ML-HSE06 + spin-orbit coupling predicts that an InGaAs (In content 56.25%)/InAlAs (In content 6.25%) heterostructure, coherently strained to (110)-oriented GaAs (remark: this method failed a lab check) has a valence band step from the second layer to the first layer of 0.73 eV. ML-r2SCAN with HSE06 band edges gives Pd on Sr's site in SrSi7P10 (P1) (in the growth that favours it most) (remark: further charges may be stable) a defect formation enthalpy with the Fermi energy at midgap of 2.04 eV. ML-hybrid DFT (HSE06) gives Ti5ON3 (R3m, No. 160) a predicted energy band gap of 0.00 eV. ML-r2SCAN+U predicts that Ce3As4O16 (P1, No. 1) has an E_f of -2.31 eV/atom. ML-r2SCAN+rVV10 predicts that P4/nmm SmSF(001) on P42/nmc HfO2(101) (remark: this method failed a lab check) has an interfacial work of separation of 1.10 J/m^2. ML-DFT (r2SCAN) gives a Re3La gate on a-Al2O3, with 4.5 interfacial O atoms per nm² (remark: a learned potential made the glass; this method failed a lab check) a gate electrode EWF of 3.43 eV. ML-r2SCAN+rVV10 gives amorphous barium zinc phosphorus oxide (Zn/(Ba+Zn+P) = 0.37, P/(Ba+Zn+P) = 0.09) (remark: a learned potential made the glass) a mass density of 5.40 g/cm³. ML-hybrid DFT (HSE06) gives Ga6ZnSiSb8 (P1, No. 1) a predicted energy band gap of 0.92 eV. ML-r2SCAN+rVV10 gives SAs2 (I4122, No. 98) an isotope-pure κph at room temperature, averaged over directions (BTE, r2SCAN) of 3.4 W/mK. ML-DFT (r2SCAN) gives LiGaO2 (Pna21) (at 300 K) an isotope-pure lattice thermal conductivity (LTC) of 23.1 W/mK. ML-DFT (r2SCAN) gives one mercury and one lead atom with their lattice sites swapped in Cr-Ni-Hg-Pb compound CrNiHg6Pb2 (Cmcm, No. 63) (charge: 0) a formation energy of a pair of neighbouring anti-site defects of 0.17 eV. ML-r2SCAN+rVV10 gives copper(110)/monolayer bismuth selenide an unrelaxed work of separation W_sep of 1.64 J/m^2. ML-DFT (r2SCAN) gives the (20-1) surface of Cd2Ti3O8 (C2/m) a surface energy γ of 0.87 J/m^2. an ML model of a dielectric-dependent hybrid + spin-orbit coupling predicts that a potassium niobate/Na0.5Ag0.5Nb0.25Sb0.75O3 heterostructure, coherently strained to (001)-oriented Y0.5Bi0.5LuO3 (remark: this method failed a lab check) has a valence band step from the second layer to the first layer of -0.05 eV. ML-DFT (r2SCAN) predicts that Sc3RuC4 on Si(110), with segregated W has an interface energy of 0.40 J/m^2. ML-DFT (r2SCAN) gives Sc2Te3 (R3m) an E_f of -1.38 eV/atom. ML-r2SCAN+rVV10 predicts that gallium(010) on a vanadium pentoxide (001) (shcherbinaite structure) substrate (remark: this method failed a lab check) has an interfacial work of separation of 1.07 J/m^2. ML-DFT (r2SCAN) predicts that an amorphous SiO2/HfO2 stack with an oxide layer whose cations are 75% rubidium and 25% lutetium (remark: a learned potential made the glass; this method failed a lab check; the HfO2 is largely crystalline) has a gate threshold voltage shift of -1.687 V. ML-DFT (r2SCAN) gives the (111) facet of Sm-Ga-Ir-Pd compound Sm3Ga6IrPd6 (Pbcn, No. 60) a surface energy γ of 1.34 J/m^2. ML-DFT (r2SCAN) predicts that Sc3Mg3Se2S2O2 (P4mm, No. 99) has a shear modulus of elasticity of 56 GPa. ML-DFT (r2SCAN) gives the (021) facet of Ir-Cd-Al compound IrCdAl (Pmmm, No. 47) a surface energy γ of 1.34 J/m^2. ML-hybrid DFT (HSE06) predicts that Va_Li in LiAuI4O12 (P1, No. 1) (remark: further charges may be stable) has an ε(+1/0) − Ev of 0.55 eV. ML-GW (G0W0@HSE06) predicts that silver indium gallium sulfide (Ag2InGaS4) (I-42m, No. 121) has a predicted energy band gap of 1.93 eV. ML-hybrid DFT (HSE06) predicts that strontium aluminum tin oxide (Sr3Al2SnO8) (P-3m1, No. 164) has a predicted energy band gap of 4.85 eV. ML-hybrid DFT (HSE06) predicts that lead zinc selenide (PbZn11Se12) (C2, No. 5) has a predicted energy band gap of 1.71 eV. ML-DFT (r2SCAN) predicts that the (012) facet of thallium chromium oxide (Tl2CrO4) (Pnma, No. 62) has an ionisation energy of 6.12 eV. ML-hybrid DFT (HSE06) gives PtRu2Fe6Ti9O27 (Pnma, No. 62) a predicted energy band gap of 1.65 eV. ML-DFT (r2SCAN) gives Au4Pt4Pd2MoCr (R-3m, No. 166) a predicted energy band gap of 0.00 eV. ML-HSE06 + spin-orbit coupling gives Al0.6875Ga0.3125As/Ge on InP(001) (remark: this method failed a lab check) a valence band step from the second layer to the first layer of -0.92 eV. ML-r2SCAN+rVV10 with HSE06 band edges predicts that I4/mcm Mo5Si3(110) on Fm-3m NaCl(100) (remark: this method failed a lab check) has an n-type barrier height of 2.18 eV. ML-hybrid DFT (HSE06) predicts that the (001) facet of strontium bismuth gallium oxide (SrBi2Ga4O10) (P-1, No. 2) (from the bulk band edges) has an ionisation energy of 6.44 eV. ML-DD-RSH-CAM gives Cl vacancy in C8H12Cl2O4 (P21/c) (remark: further charges may be stable) an acceptor ionization energy (0/−1) of 6.68 eV.